These calculated values have been blurred a little, so none is exact

CdTe, migration of the Mo interstitial, q = +1, unpaired electrons: 5
functional: approximate r2SCAN
E_mig for 3D diffusion: 0.14 eV

4H-SiC (P63mc), As on Si's site next to Be on Si's site
functional: approximate HSE06
pairing energy (> 0 is attractive) for n-type limit, E_F = E_c: 0.92 eV

GaAs, As-vacancy-assisted migration of As-site S, q = -2
functional: approximate HSE06
E_mig for 3D diffusion: 3.07 eV

h-BN (P63/mmc), O on N's site next to interstitial H
functional: approximate HSE06
pairing energy (> 0 is attractive) for neutral defects: 4.46 eV